These calculated values have been blurred a little, so none is exact

formula  system  functional  remark  0/-1 level, VBM-referenced [eV]
monoclinic HfO2  Hf vacancy  approximate HSE06  the host may rearrange around v_Hf(0); the host may rearrange around v_Hf(-1)  2.36